Neural-network predictions for materials that may not exist.

compound & space group & functional & remark & result \\
\hline
monolayer SnSe on Cu(110) & - & ML-r2SCAN+rVV10 with HSE06 band edges & this method failed a lab check & n-type SBH 0.56 eV \\
Ca$_{4}$Bi$_{2}$Se & I4/mmm, #139 & ML-r2SCAN and r2SCAN+rVV10 & - & high-frequency dielectric constant ε$_{∞}$ 9.5 \\
SrHg$_{2}$Pt & Cmcm, #63 & ML-r²SCAN & without LO-TO splitting & maximum zone-center phonon frequency (no LO-TO splitting) 146 cm-1 \\
LiBiS$_{2}$ & Pnma, #62 & ML-r2SCANh & - & ΔE$_{f}$ -0.85 eV/atom \\